Estimates, from a fitted model

Columns: ML-estimated band-gap energy [eV]; ML-estimated Young's modulus [GPa]
Tb2ScCd3P5 | 0.97, 101
Zn0.79Cd0.21S | 3.22, 78
In2BV0.15P2.85O12 | 4.49, 92
TbCd5InSe8 | 1.73, 45.2
Bi0.66Sb0.34SeI | 1.36, 28.1
MgCdGe2Sb4 | 0.59, 54
Ca0.03Sr0.97Dy2O4 | 5.31, 163
KSnP | 1.06, 46.6